# Properties predicted by machine learning for real and hypothetical materials (not first-principles results)

nickel orthosilicate in Cmc2_1, neutral vacancy on the O sublattice, under oxygen-rich conditions / ML-r²SCAN / change of net moment 0.00 μB
C8H10O5 in P2_1, neutral vacancy on the O sublattice, under oxygen-rich conditions / ML-r²SCAN / change of net moment -0.02 μB
Zr2Zn9Ir3Pt8 in C2221, neutral Ir vacancy, Ir-rich / ML-r²SCAN / change of net moment 0.00 μB
Mn3Ti5O20 in P1, neutral vacancy on the O sublattice, under oxygen-rich conditions / ML-r2SCAN+U / change of net moment 1.61 μB
ZnCo2Si2 in P-3m1, neutral vacancy on the Zn sublattice, under zinc-rich conditions / ML-r²SCAN / change of net moment -0.01 μB
Be8Te7Se in F-43m, neutral vacancy on the Be sublattice, under beryllium-rich conditions / ML-r2SCAN+rVV10 / change of net moment 0.04 μB
NiBa3Si2O8 in P-3, neutral vacancy on the Ni sublattice, under nickel-rich conditions / ML-r²SCAN / change of net moment -0.54 μB
Ti2LuSi4 in I4/mmm, neutral vacancy on the Lu sublattice, under lutetium-rich conditions / ML-r²SCAN / change of net moment 0.00 μB
Mg4La3 in I4/mmm, neutral vacancy on the Mg sublattice, under magnesium-rich conditions / ML-r²SCAN / change of net moment 0.00 μB
orthorhombic inverse perovskite Ca3SiO in Pnma, neutral vacancy on the Ca sublattice, under calcium-rich conditions / ML-r²SCAN / change of net moment 0.00 μB
Ga6In5Sr4Ge5 in P1, neutral vacancy on the Ga sublattice, under gallium-rich conditions / ML-r²SCAN / change of net moment 0.00 μB
AuMgY in P-62m, neutral vacancy on the Au sublattice, under gold-rich conditions / ML-r²SCAN / change of net moment 0.00 μB
LaMgCoGa2 in P4/mmm, neutral Mg vacancy, Mg-rich / ML-r²SCAN / change of net moment 0.00 μB
Ni3V in P6_3/mmc, neutral vacancy on the Ni sublattice, under nickel-rich conditions / ML-r²SCAN / change of net moment 0.00 μB
Ca5O12Sb2 in C2, neutral vacancy on the Ca sublattice, under calcium-rich conditions / ML-r2SCAN+U / change of net moment 0.17 μB
AlGd4O in C2/c, neutral vacancy on the Gd sublattice, under gadolinium-rich conditions / ML-r²SCAN / change of net moment 3.86 μB
Mg2CoSi2O7 in P-421m, neutral Mg vacancy, Mg-rich / ML-r2SCAN+U / change of net moment 1.64 μB
Zr5In3 in P63/mcm, neutral In vacancy, In-rich / ML-r²SCAN / change of net moment 0.01 μB
MnHfSi in P-62m, neutral vacancy on the Mn sublattice, under manganese-rich conditions / ML-r²SCAN / change of net moment -4.02 μB
Ca4As2O in I4/mmm, neutral vacancy on the Ca sublattice, under calcium-rich conditions / ML-r2SCAN+rVV10 / change of net moment 0.00 μB
SnNi2Te3 in Imm2, neutral vacancy on the Ni sublattice, under nickel-rich conditions / ML-r2SCAN+rVV10 / change of net moment 0.00 μB
Ca2(AsO4)F in C2/c, neutral As vacancy, As-rich / ML-r²SCAN / change of net moment 0.97 μB
Hf2Ca2Sr3N6 in C2/m, neutral vacancy on the Sr sublattice, under strontium-rich conditions / ML-r²SCAN / change of net moment 0.95 μB
GaTa5B2 in I4/mcm, neutral vacancy on the Ta sublattice, under tantalum-rich conditions / ML-r²SCAN / change of net moment 0.00 μB